# Predictions of a model fitted to DFT for known or invented materials

When the Ga(010)–1L GaS interface is calculated with ML-r2SCAN+rVV10, the unrelaxed work of adhesion is 0.2 J/m². When monolayer HfSe2 on PtTe is calculated with ML-r2SCAN+rVV10, the unrelaxed work of adhesion is 0.3 J/m².